Formula, Symmetry, Case, Theory, Work function Φ [eV]
TaCuSi, Imma, (101) surface, ML-DFT (r2SCAN), 4.56
Li4CaO, P4/nmm, (112) surface, ML-DFT (r2SCAN), 2.72
Mg6CaBa5, "Immm, No. 71", (100)-oriented surface, ML-DFT (r2SCAN), 2.69
TcMoHf, "Imma, No. 74", (301)-oriented surface, ML-DFT (r2SCAN), 3.88
In3Zr13Sb3N8, "P4/mmm, No. 123", (210)-oriented surface, ML-DFT (r2SCAN), 3.55
Al3O2, "Fddd, No. 70", (115)-oriented surface, ML-DFT-PBEsol, 4.03
Ir2As, "Fm-3m, No. 225", (331)-oriented surface, ML-DFT-PBEsol, 5.05
IrCoAlZr, "P6_3mc, No. 186", (20-23)-oriented surface, ML-DFT (r2SCAN), 4.01